Estimated by a model fitted to DFT

* beta-Ga2O3 [C2/m], Li on Ga's site next to interstitial Cl: ML-predicted HSE E_b for (Li_{Ga}–Cl_{i})[+] formed from Li_{Ga}[0] + Cl_{i}[+] (positive = bound) 1.72 eV
* m-ZrO2, H_{i}–Na_{Zr} center: ML-estimated HSE E_b for (Na_{Zr}–H_{i})[2−] formed from Na_{Zr}[3−] + H_{i}[+] (positive = bound) 1.19 eV
* Ge, H_{i}–Te_{Ge} center: ML-HSE E_b for (Te_{Ge}–H_{i})[+] formed from Te_{Ge}[2+] + H_{i}[−] (positive = bound) 1.3 eV
* α-BeO, N_{O}–Mo_{Be} center: estimated HSE E_b for (Mo_{Be}–N_{O})[2+] formed from Mo_{Be}[2+] + N_{O}[0] (positive = bound) 0.65 eV
* cubic diamond (C), Zn_{C}–B_{C} center: estimated HSE E_b for (B_{C}–Zn_{C})[+] formed from B_{C}[−] + Zn_{C}[+] + h⁺ (positive = bound) 2.53 eV
* GaAs, Na_{i}–Si_{Ga} center: ML-HSE E_b for (Si_{Ga}–Na_{i})[2+] formed from Si_{Ga}[+] + Na_{i}[+] (positive = bound) -0.37 eV
* GaN, Ta_{Ga}–B_{Ga} center: ML-HSE E_b for (B_{Ga}–Ta_{Ga})[+] formed from B_{Ga}[0] + Ta_{Ga}[+] (positive = bound) 0.27 eV
* InGaZnO4 [P2/m, monoclinic], Sn_{Zn}–Lu_{Zn} center, ordered arrangement of the alloy atoms: estimated HSE E_b for neutral pair from neutral constituents (positive = bound) -0.13 eV